Calculated results with some random noise added

approximate r2SCAN gives Mn diffusing interstitially in corundum Al₂O₃ (q=+1) (remark: At the highest saddle the closed shell isn't the lowest electronic state; If the spin changes on the way, to 4 unpaired electrons, the barrier in r2SCAN could be as low as 2.69 eV; If the spin changes on the way, to 4 unpaired electrons, the barrier in HSE06 could be as low as 2.47 eV; If the spin changes on the way, to 2 unpaired electrons, the barrier in r2SCAN in the smaller cell could be as low as 3.43 eV) a ΔE_m for migration in the (0 0 1) plane of 4.44 eV.